crystal; method; density [g/cm^3]
amorphous GeTeSe (atomic ratio Ge:Te:Se = 25:21:54); an ML model of a learned potential; 4.33
amorphous Si–Ti–O–N (24.3 at.% Si, 11.4 at.% Ti, 50.2 at.% O and 14.1 at.% N); an ML model of a learned potential; 2.87
amorphous Ti17.4Mg13.2Si7.2O62.3; an ML model of a learned potential; 3.53
amorphous Y24.43Mg12.42Si3.73Ta0.83O58.59; an ML model of a learned potential; 4.53
amorphous Si71Ta25Al4 oxynitride with 31% N; an ML model of a learned potential; 3.97
amorphous Te14Ga6S80; an ML model of a learned potential; 2.85
amorphous Al68Ti18Si14 oxide; an ML model of a learned potential; 3.04
amorphous S67La33 oxide; an ML model of a learned potential; 3.87
amorphous Si53S47; an ML model of a learned potential; 2.12
amorphous Sb77La19Ho4 oxide; an ML model of a learned potential; 4.91
amorphous Sr16.1Al15.7Si9.5O58.7; an ML model of a learned potential; 3.43
amorphous As12Si16Ge32Te40; an ML model of a learned potential; 4.84